monoclinic Gd<sub>3</sub>BiO<sub>3</sub>(100) on a cubic SrZrO<sub>3</sub>(100) substrate by ML-r2SCAN+rVV10 with HSE06 band edges (remark: 4f levels left out) => valence band step from SrZrO<sub>3</sub> to Gd<sub>3</sub>BiO<sub>3</sub> 4.65 eV
cubic Li<sub>2</sub>Se(110) on a defect chalcopyrite ZnAl<sub>2</sub>Se<sub>4</sub>(100) substrate by ML-r2SCAN+rVV10 with HSE06 band edges => valence band step from ZnAl<sub>2</sub>Se<sub>4</sub> to Li<sub>2</sub>Se 1.43 eV
β-Al1.5In0.25Ga0.25O3/β-Al0.75In0.5Ga0.75O3 on β-Al0.75Ga1.25O3(−201) by an ML model of a dielectric-dependent hybrid + SOC (remark: this method failed a lab check) => valence band step from β-Al<sub>0.75</sub>In<sub>0.5</sub>Ga<sub>0.75</sub>O<sub>3</sub> to β-Al<sub>1.5</sub>In<sub>0.25</sub>Ga<sub>0.25</sub>O<sub>3</sub> -0.51 eV
triclinic BaAl<sub>2</sub>GaBO<sub>7</sub> in P1, neutral vacant oxygen site (VO), O-rich by ML-r2SCAN => energy of formation 4.62 eV
Si–Al–Zr–O glass (17.3 at.% Si, 12 at.% Al, 6 at.% Zr and 64.7 at.% O) by ML-r2SCAN+rVV10 (remark: a learned potential made the glass) => per-atom formation energy -3.13 eV/atom
K4HfS4 in P42/nmc, temperature: 300 by ML-r2SCAN+rVV10 => average lattice thermal conductivity κ<sub>L</sub> at 300 K without isotope scattering (Boltzmann transport equation, r2SCAN) 0.89 W/m·K
trigonal Na<sub>2</sub>HgTeI<sub>7</sub>Br in P-31m by ML-r2SCAN => shear elastic modulus 4.45 GPa
Pmn21 Ag3PS4(100) on P63mc CdS(10-10) by ML-r2SCAN+rVV10 with HSE06 band edges => valence band step from CdS to Ag<sub>3</sub>PS<sub>4</sub> 0.35 eV
Mg3CuAg2 in P4/mmm, (102) surface by ML-r2SCAN => WF 3.93 eV
trigonal Y<sub>4</sub>Fe<sub>5</sub>Ni<sub>6</sub>Rh<sub>3</sub> in P-3m1 by ML-r2SCAN => B<sub>0</sub> 138 GPa
monoclinic Be<sub>2</sub>Al<sub>6</sub>O<sub>11</sub> in P2<sub>1</sub>, (001) slab by ML-r2SCAN => specific surface energy 1.79 J/m^2
rhombohedral InGeTe in R-3m by ML-r2SCAN+rVV10, without spin-orbit coupling, averaged at 300 K, over all directions => direction-averaged hole mass 0.233 m_e
monoclinic GdNi<sub>3</sub>O<sub>6</sub> in P2<sub>1</sub>/c by ML-r2SCAN+U => estimated energy gap 0.44 eV
monoclinic CeAgVO<sub>5</sub> in C2/c, nickel replacing vanadium (Ni<sub>V</sub>) by ML-HSE06 (remark: further charges may be stable) => donor level (1+/0) above E<sub>v</sub> 0.40 eV
Ca5BaPd6 in Cmmm by ML-r2SCAN => plasma energy 3.44 eV
Sn–In–Zn–Ga–O glass (12.3 at.% Sn, 11.9 at.% In, 10.3 at.% Zn, 5.1 at.% Ga and 60.4 at.% O) by ML-r2SCAN+rVV10 (remark: a learned potential made the glass) => per-atom formation energy -1.76 eV/atom
amorphous Si85La15 oxide by an ML model of a learned potential => volumetric mass density 2.80 g/cm3
Na3Pt3Bi2 in R-3m by ML-HSE06 with spin-orbit coupling => estimated energy gap 0.00 eV
PdS<sub>2</sub> monolayer in contact with IrTe<sub>2</sub> by ML-r2SCAN+rVV10 with HSE06 band edges (remark: this method failed a lab check) => n-type Schottky barrier 0.95 eV
cubic Ar(100) on a c-BN(110) substrate by ML-r2SCAN+rVV10 with HSE06 band edges => valence band step from BN to Ar -3.25 eV
trigonal FPd<sub>2</sub>P<sub>2</sub> in P3<sub>2</sub>21 by ML-r2SCAN+rVV10 => B<sub>0</sub> 93 GPa
KRu(PO4)2 in P-1, (001) surface by ML-r2SCAN => specific surface energy 0.36 J/m^2
tetragonal AgAl<sub>3</sub>As<sub>2</sub>Se<sub>2</sub> in P-4m2, fluorine replacing selenium (FSe), in the growth that favours it most by ML-r2SCAN with HSE06 band edges (remark: further charges may be stable) => formation energy for E<sub>F</sub> in the middle of the band gap 1.93 eV
orthorhombic Zr<sub>7</sub>V<sub>3</sub>InN<sub>9</sub> in Cmm2, nitrogen–indium anti-site defect pair, charge: 0 by ML-r2SCAN => energy cost of swapping two nearby atoms 4.55 eV